Estimates, from a fitted model

Columns: ML-estimated heat of formation [eV per atom]; ML-estimated bulk modulus B [GPa]
NBr: 0.23, 7.5
Eu₂Er: -0.06, 15.3
WSi [Cmcm]: -0.22, 254
OsS₃: -0.43, 70
Ni12Pt7: -0.09, 219
CrCu₂: 0.09, 128
As₂TeS₂: -0.14, 19.6
GaF4: -2.45, 35.4